# Learned estimates of DFT results for possibly hypothetical materials

Within ML-r²SCAN+rVV10 with HSE06 band edges, CoAl(110) bonded to HfSiO$_4$(100) (zircon type) is found to have a Schottky barrier height for electrons of 2.63 eV.
A (111)-oriented surface of sodium hafnium oxide (Na$_6$Hf$_2$O$_7$) (#15) was studied in ML-DFT-r2SCAN, where its surface energy per unit area equals 0.73 J/m2.